# Output of a DFT surrogate (not first-principles results)

We ran ML-r2SCAN on ScNiCuZn (F4̄3m, #216) and found that its localised surface plasmon Q factor (−ε1/ε2) for 633 nm light is 0.6.
We ran ML-r2SCAN on MgSc₅Ag₁₀P (P1, #1) and found that its localised surface plasmon Q factor (−ε1/ε2) for 633 nm light is 0.3.
When Ca₂IrRhGa (Imm2, #44) is calculated with ML-r2SCAN, the localised surface plasmon Q factor (−ε1/ε2) for 633 nm light is 0.1.
When Ge₃RuAg₂ (P4/mmm, #123) is calculated with ML-r2SCAN, the localised surface plasmon Q factor (−ε1/ε2) for 633 nm light is 0.3.